# Surrogate-model predictions for possibly hypothetical materials (not simulated directly)

| compound | space group | theory | formation energy [eV atom⁻¹] |
|---|---|---|---|
| Cu₃GaS₄ | I4̄2m, tetragonal | ML-r2SCAN+rVV10 | -0.52 |